Estimated by a model fitted to DFT

Q: What does ML-estimated HSE06 give for As on Ga's site next to interstitial N in α-GaN (remark: shallow levels aren't counted)?
A: The position of the +1/0 level above the VBM is 2.78 eV.

Task: estimate the surrogate HSE06 result for Sr on the Be sublattice and one Y atom in place of a host Be atom on neighbouring sites in wurtzite BeO.
Answer: binding energy in the neutral charge state 0.66 eV

Task: estimate the ML-HSE06 result for the Cr interstitial in the first coordination shell of Hf at a site normally held by Si in α-quartz SiO2.
Answer: binding energy of the complex formed via Hf_Si(0) + Cr_i(+1) → Hf_Si–Cr_i(+1) 0.3 eV

Q: What does ML-predicted HSE06 give for B on Si's site next to Na on Si's site in β-Si3N4 (remark: shallow levels aren't counted)?
A: The transition level above valence band (-1/-2) is 1.79 eV.

Q: What does ML-r2SCAN give for the -2 state of vacancy-mediated Be_Zn (V_Zn partner) in ZnTe (F-43m) (zinc-blende)?
A: The long-range migration barrier is 1.49 eV.

Task: estimate the ML-HSE06 result for Ga on O's site next to Hf on Y's site in cubic Y2O3 (remark: shallow levels aren't counted).
Answer: transition level above valence band (+2/+1) 2.74 eV

Q: What does ML-estimated HSE06 give for C on Sr's site next to Cu on Sr's site in tetragonal SrTiO3 (remark: shallow levels aren't counted)?
A: The -1/-3 transition level relative to the CBM (downward) is 0.15 eV.

Q: What does ML-HSE06 give for a Fe atom at an interstitial site beside In on the Mg site in rock-salt MgO (remark: shallow levels aren't counted)?
A: The energy of the +2/+1 transition above the valence band top is 4.22 eV.

Task: estimate the ML-predicted HSE06 result for a Cl_O substitution next to Zn in place of one Ge atom in α-quartz GeO2 (remark: shallow levels aren't counted).
Answer: +2/+1 ionization level above the VBM 0.12 eV

Q: What does ML-predicted HSE06 give for the Ge_Ga-Se_O pair in β-Ga2O3 (C2/m)?
A: The binding energy evaluated at the host's own trapped hole's level is -1.54 eV.

Task: estimate the ML-predicted r2SCAN result for Pt_i(+2) in tetragonal ZrO2.
Answer: diffusion barrier 2.24 eV

Task: estimate the surrogate HSE06 result for Mo on In's site next to N on P's site in zinc-blende InP (remark: shallow levels aren't counted).
Answer: transition level above valence band (0/-1) 1.31 eV

Q: What does surrogate HSE06 give for the complex formed by a substitutional vanadium dopant and interstitial manganese in c-Si?
A: The complex binding energy (neutral defects, positive = bound) is 1.29 eV.

Q: What does surrogate HSE06 give for Cu substituting B and migrating via a B vacancy with charge +1 in BAs (F-43m) (zinc-blende)?
A: The migration enthalpy is 3.19 eV.

Task: estimate the surrogate HSE06 result for the C_O-Ge_Zn pair in wurtzite ZnO (P63mc).
Answer: complex binding energy, C_O(0) + Ge_Zn(+2) → C_O–Ge_Zn(+2) 0.78 eV

Task: estimate the surrogate HSE06 result for the Ge vacancy next to a Cl atom at an interstitial site in germanium (remark: shallow levels aren't counted).
Answer: transition level above valence band (0/-1) 0.2 eV

Q: What does ML-estimated HSE06 give for the first-neighbour pair formed by substitutional Re on the W site and one As atom in place of a host Se atom in 2H-WSe2?
A: The binding energy (Fermi level at the conduction band's bottom) is 0.16 eV.

Q: What does surrogate HSE06 give for Mg replacing a B atom beside F in place of one N atom in cubic BN (remark: shallow levels aren't counted)?
A: The +1/0 level, VBM-referenced is 4.16 eV.

Q: What does surrogate r2SCAN give for interstitial ruthenium diffusion in GaSb (F-43m) (zinc-blende, charge 0)?
A: The rate-limiting migration barrier is 0.73 eV.

Task: estimate the surrogate HSE06 result for the Be_Hf-Y_Hf complex in monoclinic HfO2.
Answer: defect-pair binding energy for Be_Hf(+1) + Y_Hf(+1) → Be_Hf–Y_Hf(+2) 1.32 eV

Q: What does ML-estimated HSE06 give for nitrogen in place of one oxygen atom beside lutetium in place of one titanium atom in rutile TiO2?
A: The binding energy at E_F = mid-gap is -0.28 eV.

Task: estimate the estimated r2SCAN result for interstitially diffusing I in the -1 charge state in SiGe (F-43m) (ordered zinc-blende).
Answer: diffusion barrier 1.4 eV

Q: What does surrogate HSE06 give for Ag substituting for C directly beside Sn at a site normally held by C in diamond?
A: The fixed-charge binding energy for Ag_C(-2) + Sn_C(0) → Ag_C–Sn_C(-2) is 1.4 eV.

Task: estimate the surrogate HSE06 result for an Al atom occupying an In site paired with Si replacing a Zn atom in InGaZnO4 (P2/m) (an ordered alloy).
Answer: binding energy with the Fermi level at mid-gap 0.04 eV